Rough figures, taken from calculations and perturbed at random

Formula  System  Method  Defect-pair binding energy for C_Si(-2) + Hf_Si(-1) → C_Si–Hf_Si(-3) [eV]
β-Si3N4  C on Si's site next to Hf on Si's site  approximate HSE06  1.7